crystal; symmetry; case; method; result
TiIr3 on 4H-SiC(000-1); -; -; ML-r²SCAN; interfacial energy σ 1.22 J/m²
S4Sc2Sr; Pnma, No. 62; evaluated at temperature T = 300 K; ML-r2SCAN+rVV10; lattice thermal conductivity without isotope scattering 4.0 W/(m K)
AgErNa11O16Ta3; Cm, No. 8; neutral vacancy on the O sublattice, O-rich limit; ML-r2SCANh; formation energy E_f 1.48 eV
Au(001) on Ta3N5(011) (pseudobrookite structure); -; -; ML-r2SCAN+rVV10 with HSE06 band edges; electron barrier height 0.29 eV